Estimates, from a fitted model

ML-estimated band gap [eV]
Cd$_{0.9}$Mn$_{0.1}$S 2.56
P6$_{3}$mc SrCaSO 4.23
Mn2Nd4O18W3 2.41
K$_{1.8}$Na$_{0.2}$Te 2.51
ordered In$_{1.5}$Ga$_{0.5}$S$_{3}$ 2.55
NaZnAs2H5O9 4.79
Sr2Bi4Se3O5 1.08
P$\bar{3}$m1 Eu$_{2}$CBr$_{2}$ 1.05
P4/nmm CeGaN$_{2}$ 2.19
Na$_{4}$SrN$_{2}$O$_{6}$ 3.02
Si0.94Al0.06 0.87
PH$_{5}$ 8.12
BiP$_{0.4}$As$_{0.6}$O$_{4}$ 3.57
K$_{0.25}$Na$_{0.75}$TbSe$_{2}$ 2.88
BaHgGeS4 3.12
I-42m Cu2HgGeO4 1.27
Li0.98Zn0.02NbO3 3.87
Co$_{3}$AsSe$_{4}$F 1.07
Te$_{0.6}$PbS$_{0.04}$Se$_{0.35}$O$_{0.01}$ 0.29
EuBi$_{4}$S$_{7}$ 0.85
NaSn0.14Ge0.86Cl3 3.52
Sr$_{2}$GaSbO$_{6}$ 4.03
Ga$_{0.26}$In$_{0.74}$As$_{0.9}$Sb$_{0.1}$ 0.47
Cu7GeSe5I0.8H0.2 1.33
Li$_{0.5}$Si$_{0.75}$Ge$_{0.25}$Eu$_{1.75}$Te$_{4}$ 1.17
P6$_{3}$ Al(IO$_{3}$)$_{3}$ 4.22
CsYAs$_{2}$S$_{6}$ 2.36
Ni0.95Cu0.05Br2 2.59
P21 KEuGeSe4 1.38
Gd(GaS$_{2}$)$_{3}$ 2.80
Ba$_{4}$V$_{2}$(Te$_{2}$O$_{7}$)$_{3}$ 2.95
SrMgSF 2.76